formula  symmetry  theory  imaginary relative permittivity (2nk) at 633 nm
InLaSi  P2_1/c, monoclinic  ML-r2SCAN  20.8
FeIr4Ba  F-43m, cubic  ML-r2SCAN  32.6
Ru2TiSc  P4/mmm, tetragonal  ML-r2SCAN  26.9
InAg5Y2  Cmcm, orthorhombic  ML-r2SCAN  12.4
MoSnCa  P-62m, hexagonal  ML-r2SCAN  19.0
CuNi3Nb2  P6_3/mmc, hexagonal  ML-r2SCAN  30.0
Sr5LaHf3Mg15Al6  P-3  ML-r2SCAN  21.5
GaDy3N  Pm-3m, cubic  ML-r2SCAN  28.5
MgRh3Zn2  P-3m1  ML-r2SCAN  13.2
τ-Ni20Hf3B6  -  ML-r2SCAN  22.2
Zn7In2Ag2  C2/m, monoclinic  ML-r2SCAN  27.3
Sn4Zn3RhSr2  P-4m2, tetragonal  ML-r2SCAN  15.8
Ag2PdPt3Ga4  P-4m2  ML-r2SCAN  14.2
UCoSi  Immm  ML-r2SCAN  26.3
Mg3Au  Fmmm  ML-r2SCAN  17.4
CrZn7La3As7  P4/nmm, tetragonal  ML-r2SCAN  14.2